Surrogate-model predictions

R-3m Bi(0001) on R-3m NiCl2(0001) by estimated r²SCAN+rVV10 (remark: this method failed a lab check: work of separation) -> work of separation (WoS) 0.28 J m-2
P-6m2 WN(10-10)/Fm-3m Co(110) interface by estimated r²SCAN+rVV10 -> work of separation (WoS) 3.11 J m-2
P4/nmm PrOI(001) on Pmc21 AlGaN2(100) [wurtzite (11-20)] by estimated r²SCAN+rVV10 -> work of separation (WoS) 0.27 J m-2
P6/mmm ThIr5(10-10) on Fm-3m NbN(100) by estimated r²SCAN+rVV10 -> work of separation (WoS) 3.37 J m-2
Ti(0001) on Al2O3(11−20) (corundum structure) by estimated r²SCAN+rVV10 (remark: this method failed a lab check: a work of adhesion's change between two substrates) -> interfacial cleavage energy 2.73 J m-2
I4/mmm NbGa3(101)/I4/mmm In(001) interface by estimated r²SCAN+rVV10 -> work of separation (WoS) 1.97 J m-2
F-43m BN(100)/Pm-3m CsCl(100) interface by estimated r²SCAN+rVV10 -> work of separation (WoS) 0.41 J m-2
P63/mmc Ti2AlC(0001)/Fm-3m Co2MnSi(111) interface by estimated r²SCAN+rVV10 -> work of separation (WoS) 4.76 J m-2